ML estimates (not calculations):

crystal  method  remark  result
Si/Si$_{0.65625}$Ge$_{0.28125}$Sn$_{0.0625}$ heterostructure, strained to Si$_{0.59375}$Ge$_{0.40625}$ (110)  ML-HSE06+SOC  this method failed a lab check  barrier height for electrons going from Si to Si$_{0.65625}$Ge$_{0.28125}$Sn$_{0.0625}$ 0.15 eV
In$_{0.5625}$Al$_{0.4375}$As/In$_{0.8125}$Al$_{0.1875}$As$_{0.75}$P$_{0.25}$ heterostructure, strained to InP (001)  ML-HSE06+SOC  this method failed a lab check  barrier height for electrons going from In$_{0.5625}$Al$_{0.4375}$As to In$_{0.8125}$Al$_{0.1875}$As$_{0.75}$P$_{0.25}$ -0.23 eV
In$_{0.75}$Al$_{0.25}$P/AlAs$_{0.625}$Sb$_{0.375}$ heterostructure, strained to ZnS$_{0.6875}$Se$_{0.3125}$ (001)  ML-HSE06+SOC  this method failed a lab check  barrier height for electrons going from In$_{0.75}$Al$_{0.25}$P to AlAs$_{0.625}$Sb$_{0.375}$ -0.27 eV
Al$_{0.4375}$Ga$_{0.5625}$Sb/In$_{0.875}$Ga$_{0.125}$Sb heterostructure, strained to InP (001)  ML-HSE06+SOC  this method failed a lab check  barrier height for electrons going from Al$_{0.4375}$Ga$_{0.5625}$Sb to In$_{0.875}$Ga$_{0.125}$Sb -0.51 eV